GaRbC9Te2 (space group Fmmm, No. 69) by ML-r2SCAN => average interband ε₂ between 800 and 2500 nm 6
vanadium ruthenium carbide (VRuC2) (space group Pnma, No. 62) by ML-r2SCAN => Debye characteristic temperature 712 K
As2Mg3Co3 (space group P-3m1, No. 164) by ML-r2SCAN => Fermi-level spin polarization magnitude 0 %
Ni4Sb2O9 (space group P-3c1, No. 165) by ML-r2SCAN => crystal binding energy relative to isolated atoms 4.7 eV per atom
Rb5ClF4 (space group C2/m) by ML-r²SCAN+rVV10 shifted to the HSE06 gap => long-wavelength refractive-index anisotropy 0.003
RbHf2Nb3O12 (space group R-3c, No. 167) by ML-r2SCAN => vl 5.9 km/s
GeTa2O6 (space group Cc) by ML-r2SCAN => mass-specific isochoric heat capacity at 298 K 0.32 J/(g K)
cesium vanadium sulfide (Cs4VS5) (space group C2/m, No. 12) by ML-r2SCAN => average volume per atom 37 Å³/atom